ML-DFT (r2SCAN) predicts that MnCuGa (No. 194) has a bulk modulus of 111 GPa.